However they are worded, all statements below give machine-learned estimates of the named method's results, not calculations or measurements. Some random noise has been added.

The value we adopt for the ML-predicted DFT-r2SCAN segregation energy (negative when the best interface site is more stable than a site inside the semiconductor) of the C-on-Si substitution at the TiRu (relaxed from COD 1537946)/Si(001) interface (remark: an idealized interface) is -0.6 eV.
The ML-predicted DFT-r2SCAN prediction for the interfacial dopant segregation energy of an interstitial Cu atom at the interface of Si(001) with an overlayer of Y2C (remark: an idealized interface) is -2.0 eV.
Q: What is the ML-predicted DFT-r2SCAN dopant segregation energy (best interface site relative to the semiconductor interior, negative if the interface is preferred) for the Zn_i defect located at the Si(111)/PtGe (MnP type) boundary (remark: an idealized interface)? A: -2.0 eV.
Checked the ML-predicted DFT-r2SCAN interface segregation energy (referenced to the dopant inside the semiconductor, negative if the best interface site attracts it) for substitutional Al at the junction of Hf2Si (CuAl2 type) and Ge(001) (remark: an idealized interface) and got about -0.8 eV.
For NiP3 on Si(110) with Pd at an interstitial site at the interface (remark: an idealized interface), we find the ML-predicted DFT-r2SCAN interface segregation energy to be about -1.15 eV.
When the Ni_i defect at the plane of contact between a-Ga0.7La0.3O1.5 and Si(001) (remark: an idealized interface; a learned potential made the glass) is treated with ML-predicted DFT-r2SCAN, the segregation energy (energy change on moving the dopant from inside the semiconductor to its most stable interface site) is 0.4 eV.
Here the interface segregation energy (lowest-energy interface site minus semiconductor bulk site) for Ru at an interstitial site at the boundary between Si(001) and a film of Mo2B (relaxed from COD 1511240) (remark: an idealized interface) is given by ML-predicted DFT-r2SCAN as about -2.6 eV.
Note on an interstitial Zr atom at the plane of contact between NiSi and SiGe(001) (remark: an idealized interface): dopant segregation energy (positive if the dopant prefers the semiconductor interior to every interface site) with ML-predicted DFT-r2SCAN is -3.0 eV.
For the segregation energy (dopant energy at the best interface site minus that inside the semiconductor) for the Re (hcp)/Ge(001) interface with one In atom in place of a host Ge atom (remark: an idealized interface), the ML-predicted DFT-r2SCAN value is -0.9 eV.
Q: What is the ML-predicted DFT-r2SCAN bulk-to-interface transfer energy (dopant energy at the best interface site minus that in the semiconductor) for a single Ni interstitial at the Y2In/Si(001) interface (remark: an idealized interface)? A: -1.4 eV.
In this work, the dopant segregation energy (best interface site relative to the semiconductor interior, negative if the interface is preferred) for an extra Pt atom between lattice sites at the interface between W (bcc) and Ge(111) (remark: an idealized interface) at the ML-predicted DFT-r2SCAN level is -2.3 eV.
If ML-predicted DFT-r2SCAN is used for substitutional In at the plane of contact between CaGe (CrB type) and Si(110) (remark: an idealized interface), the resulting dopant segregation energy (best interface site relative to the semiconductor interior, negative if the interface is preferred) is -1.1 eV.
